Task: estimate the ML-HSE06 on a learned potential's paths result for vanadium diffusion via vacancies in Al2VO5 [Cmcm, orthorhombic] (ion charge: 2, path: the easiest).
Answer: diffusion barrier 1.99 eV

Task: estimate the ML-r²SCAN on a learned potential's paths result for Cu diffusion via vacancies in La8Cu7O19 [P-1, triclinic] (ion charge: 2, path: the easiest).
Answer: diffusion barrier 1.51 eV

Task: estimate the ML-r²SCAN on a learned potential's paths result for interstitial Sr (Sr_i) diffusion in SrIrO3 [Cmcm, orthorhombic] (path: the easiest).
Answer: diffusion barrier 1.23 eV

Q: What does ML-r²SCAN on a learned potential's paths give for interstitial O (O_i) diffusion in ordered Sn0.875Si0.125O2 [C2, monoclinic] (ion charge: 1, path: the easiest)?
A: The diffusion barrier is 1.19 eV.

Task: estimate the ML-HSE06 on a learned potential's paths result for interstitial Mg (Mg_i) diffusion in magnesium silicon phosphide (MgSiP2) [I-42d, tetragonal] (ion charge: 2, path: the easiest).
Answer: diffusion barrier 0.32 eV

Task: estimate the ML-r²SCAN on a learned potential's paths result for Ga migration by the vacancy mechanism in Hf6Zn2GaAg6Au2 [R-3] (path: the easiest).
Answer: diffusion barrier 1.99 eV

Q: What does ML-HSE06 on a learned potential's paths give for interstitial Cd (Cd_i) diffusion in CuCd2O3 [Pnc2, orthorhombic] (ion charge: 2, path: the easiest)?
A: The diffusion barrier is 0.25 eV.

Task: estimate the ML-r²SCAN on a learned potential's paths result for Na diffusion via vacancies in rhombohedral sodium niobate [R3c, rhombohedral] (ion charge: 1, path: the easiest).
Answer: diffusion barrier 1.28 eV